{"formula": "Al3Sc(111) on top of La-terminated X1 oxyorthosilicate-structured La2SiO5(010)", "xc": "ML-r²SCAN+rVV10 with HSE06 band edges", "ΦBn [eV]": 1.82}
{"formula": "Cu2B2SeS3", "sg": "C2", "case": "F on Se's site", "xc": "ML-HSE06 hybrid DFT", "remark": "further charges may be stable", "trap level Et − Ev (0/+) [eV]": 1.55}
{"formula": "a-(Nb2O5)0.91(La2O3)0.09", "xc": "ML-r²SCAN+rVV10", "remark": "a learned potential made the glass", "modulus of elasticity in tension [GPa]": 66}
{"formula": "Bi2CaB4O10", "sg": "#2", "xc": "ML-HSE06 hybrid DFT", "estimated band gap Eg [eV]": 4.90}
{"formula": "amorphous Si35Te44Se21", "xc": "ML-r²SCAN+rVV10", "remark": "a learned potential made the glass", "E_form [eV per atom]": -0.10}
{"formula": "Ga2NiSc2", "sg": "#38", "case": "(031) face", "xc": "ML-RPBE", "hydrogen adsorption energy calculated with the RPBE functional [eV]": -0.74}
{"formula": "La2CsSbTe2", "sg": "#164", "xc": "ML-HSE06 hybrid DFT", "estimated band gap Eg [eV]": 1.05}
{"formula": "KSbTe3O12·H2O", "sg": "#1", "xc": "ML-HSE06 hybrid DFT", "estimated band gap Eg [eV]": 2.98}
{"formula": "CoCu2SiNi4", "sg": "P4mm", "xc": "ML-r2SCAN meta-GGA", "G-modulus [GPa]": 79}
{"formula": "Ca3GeO4", "sg": "Pmn21", "xc": "ML-r²SCAN+rVV10", "ΔEf [eV per atom]": -2.76}
{"formula": "Hf6C2In", "sg": "#63", "case": "(130) face", "xc": "ML-r2SCAN meta-GGA", "electron work function [eV]": 3.94}
{"formula": "CoAl(110) on top of wolframite-structured MgWO4(−111)", "xc": "ML-r²SCAN+rVV10 with HSE06 band edges", "ΦBn [eV]": 0.79}
{"formula": "Zr2NaNS2", "sg": "#162", "xc": "ML-r2SCAN meta-GGA", "bulk modulus [GPa]": 94}
{"formula": "MoSSe monolayer (Se side down) contacted by Au(111)", "xc": "ML-r²SCAN+rVV10", "work of separation without relaxation [J/m²]": 0.63}
{"formula": "K3B12H12Cl", "sg": "#166", "case": "(10-110) face", "xc": "ML-r2SCAN meta-GGA", "E_vac − E_VBM [eV]": 6.57}
{"formula": "ordered TiSn0.5Si1.5", "sg": "#5", "case": "(30-1) face", "xc": "ML-r2SCAN meta-GGA", "specific surface energy [J/m²]": 1.41}
{"formula": "Cmcm Fe3Al2Si4(001) on P42/mnm MgF2(110)", "xc": "ML-r²SCAN+rVV10 with HSE06 band edges", "remark": "this method failed a lab check", "ΦBn [eV]": 2.18}
{"formula": "tetragonal AgInSe2(110) contacted by cubic NbO(110)", "xc": "ML-r²SCAN+rVV10 with HSE06 band edges", "remark": "this method failed a lab check", "ΦBn [eV]": -0.26}
{"formula": "Fm-3m SrTe(100) on Pnnm InS(010)", "xc": "ML-r²SCAN+rVV10 with HSE06 band edges", "valence band lineup (film measured from the substrate) [eV]": 0.56}
{"formula": "NbAu2–AlGaSb2(001) interface", "xc": "ML-r²SCAN with HSE06 band edges", "remark": "this method failed a lab check", "ΦBn [eV]": 0.52}
{"formula": "MgIn2Se4 in bilayer form", "xc": "ML-r²SCAN+rVV10", "remark": "this method failed a lab check", "work of adhesion (Wad) [J/m²]": 0.256}
{"formula": "CeSn3O8", "sg": "Pmmm", "xc": "ML-r2SCAN meta-GGA", "ΔEf [eV per atom]": -2.28}
{"formula": "Ga2Co15Ni2", "sg": "#166", "case": "(11-20) face", "xc": "ML-RPBE", "sulfur adsorption energy calculated with the RPBE functional [eV]": -1.93}
{"formula": "Zn6ZrTh3Si3O20", "sg": "#14", "xc": "ML-HSE06 hybrid DFT", "estimated band gap Eg [eV]": 5.15}
{"formula": "FeSc6Zr9N13", "sg": "#47", "case": "(100) face", "xc": "ML-r2SCAN meta-GGA", "specific surface energy [J/m²]": 1.54}
{"formula": "MgAg2GeSe4", "sg": "#82", "xc": "ML-r²SCANh", "optical dielectric constant": 6.52}
{"formula": "GeSiSe3", "sg": "#14", "xc": "ML-r2SCAN meta-GGA", "remark": "without LO-TO splitting", "highest Γ-point phonon frequency [cm^-1]": 477}
{"formula": "GaAsSb (Sb fraction 0.25)/AlAsSb (Sb fraction 0.5) heterostructure, (001) orientation, at the in-plane lattice constant of GaAs", "xc": "ML-HSE06 with spin–orbit coupling", "remark": "this method failed a lab check", "conduction band lineup (second layer measured from the first layer) [eV]": -0.02}
{"formula": "ZrRh3–AlGaN2(10-10) interface", "xc": "ML-r²SCAN with HSE06 band edges", "remark": "this method failed a lab check", "ΦBn [eV]": 2.07}
{"formula": "Sn2MoZr8", "sg": "#71", "case": "(010) face", "xc": "ML-r2SCAN meta-GGA", "electron work function [eV]": 3.97}
{"formula": "ordered LaGe0.5Si1.5", "sg": "#69", "case": "(012) face", "xc": "ML-r2SCAN meta-GGA", "r2SCAN-calculated adsorption energy E_ads for OH [eV]": -1.23}
{"formula": "Hf2MgO4", "sg": "#131", "case": "(100) face", "xc": "ML-r2SCAN meta-GGA", "electron work function [eV]": 3.00}